# Machine-learning estimates for possibly hypothetical materials (not calculations)

ML-r²SCAN+rVV10 gives AsMnSe4 [C2/m] a phonon free energy Fph(1000 K) of -411 meV atom⁻¹.
ML-r²SCAN+U predicts that Mg2CoSi2O7 [P-421m] has a phonon free energy Fph(1000 K) of -153 meV atom⁻¹.
ML-r²SCAN predicts that GdOs2Si2 [I4/mmm] has a phonon free energy Fph(1000 K) of -345 meV atom⁻¹.
ML-r²SCAN predicts that Li3MoN3Sr [R-3] has a phonon free energy Fph(1000 K) of -212 meV atom⁻¹.
ML-r²SCAN gives PdS6V2 [Pmna] a phonon free energy Fph(1000 K) of -286 meV atom⁻¹.
ML-r²SCAN+rVV10 gives K2Se2TeTi [Cmcm] a phonon free energy Fph(1000 K) of -487 meV atom⁻¹.
ML-r²SCAN gives Y3CdO [Pm-3m] a phonon free energy Fph(1000 K) of -399 meV atom⁻¹.
ML-r²SCAN+rVV10 predicts that C7H3N2CsO6 [P3121] has a phonon free energy Fph(1000 K) of -70 meV atom⁻¹.
ML-r²SCAN+rVV10 predicts that Mg2TeSe [R3m] has a phonon free energy Fph(1000 K) of -409 meV atom⁻¹.
ML-r²SCAN gives FeLa2NaO6 [P21/c] a phonon free energy Fph(1000 K) of -245 meV atom⁻¹.
ML-r²SCAN gives RaO2 [C2/c] a phonon free energy Fph(1000 K) of -368 meV atom⁻¹.
ML-r²SCAN+rVV10 gives S6SeSn2 [C2/m] a phonon free energy Fph(1000 K) of -355 meV atom⁻¹.
ML-r²SCAN predicts that B3O12Tl2Y3 [R3] has a phonon free energy Fph(1000 K) of -190 meV atom⁻¹.
ML-r²SCAN predicts that MgNiO2Sc6 [P-3m1] has a phonon free energy Fph(1000 K) of -308 meV atom⁻¹.
ML-r²SCAN+U predicts that Ga2MnO7Sr2 [P-421m] has a phonon free energy Fph(1000 K) of -247 meV atom⁻¹.
ML-r²SCAN+rVV10 gives AuCuGeSe3 [Cc] a phonon free energy Fph(1000 K) of -471 meV atom⁻¹.
ML-r²SCAN predicts that FeLi3MnN3 [R-3] has a phonon free energy Fph(1000 K) of -167 meV atom⁻¹.
ML-r²SCAN+U gives CoLiS2 [R-3m] a phonon free energy Fph(1000 K) of -257 meV atom⁻¹.
ML-r²SCAN gives LaCeTl2Cu2Au2 [R-3m] a phonon free energy Fph(1000 K) of -572 meV atom⁻¹.
ML-r²SCAN predicts that BBa2BrN2 [R-3m] has a phonon free energy Fph(1000 K) of -341 meV atom⁻¹.
ML-r²SCAN gives NaMgRu2O8 [P2/c] a phonon free energy Fph(1000 K) of -237 meV atom⁻¹.
ML-r²SCAN gives WGa4 [I4/m] a phonon free energy Fph(1000 K) of -408 meV atom⁻¹.
ML-r²SCAN predicts that layered perovskite BaIn2La2O7 has a phonon free energy Fph(1000 K) of -303 meV atom⁻¹.
ML-r²SCAN gives Ge3Sc4Ta [I4/mcm] a phonon free energy Fph(1000 K) of -377 meV atom⁻¹.
ML-r²SCAN predicts that Bi2Cd2K3NaO [Immm] has a phonon free energy Fph(1000 K) of -507 meV atom⁻¹.
ML-r²SCAN gives Cu4Te4Zr [P21/m] a phonon free energy Fph(1000 K) of -476 meV atom⁻¹.
ML-r²SCAN gives Fe11Ru4 [Fm-3m] a phonon free energy Fph(1000 K) of -331 meV atom⁻¹.
ML-r²SCAN gives O4OsZn [P2/c] a phonon free energy Fph(1000 K) of -217 meV atom⁻¹.
ML-r²SCAN predicts that MgMnSi2 [I41/amd] has a phonon free energy Fph(1000 K) of -277 meV atom⁻¹.
ML-r²SCAN predicts that Cu3K2Te5U [Cmcm] has a phonon free energy Fph(1000 K) of -520 meV atom⁻¹.
ML-r²SCAN gives CuC2N8·H2O [C2/c] a phonon free energy Fph(1000 K) of -47 meV atom⁻¹.
ML-r²SCAN+rVV10 gives AsBr2IZn3 [Pm] a phonon free energy Fph(1000 K) of -495 meV atom⁻¹.